Estimated by a model fitted to DFT

## monoclinic ZrO2 in P21/c, Ti_Zr substitutional defect next to the In_Zr substitutional defect
ML-predicted HSE06 results
remark: shallow levels aren't counted
-1/-2 level, VBM-referenced: 3.98 eV

## sapphire (Al2O3), Y_Al-N_i pair
ML-HSE06 results
remark: shallow levels aren't counted
+2/+1 level relative to the VBM: 1.47 eV